Rough figures, taken from calculations and perturbed at random

We ran approximate HSE06 on Ca occupying one Al site with the Ca_Al substitutional defect as its nearest neighbour in α-Al2O3 and found that its 0/-1 level relative to the VBM is 1.79 eV.
When a nearest-neighbor pair of silicon replacing a hafnium atom and a Si_Hf substitution in HfZrO4 [Pc] (an ordered alloy) is calculated with approximate HSE06 (remark: the host may rearrange around Si_Hf–Si_Hf(+2)), the location of ε(+2/+1) above the valence band edge is 0.7 eV.
When Zr occupying one Hf site in the first coordination shell of the Si-on-Hf substitution in polar orthorhombic HfO2 is calculated with approximate HSE06, the +1/0 thermodynamic level (from VBM) is 0.85 eV.
When the Mg_Ga substitutional defect as a nearest neighbour of the F interstitial in wurtzite GaN is calculated with approximate HSE06 (remark: Mg_Ga–F_i can rearrange into a lower defect), the ε(0/-1) above the valence band maximum is 0.97 eV.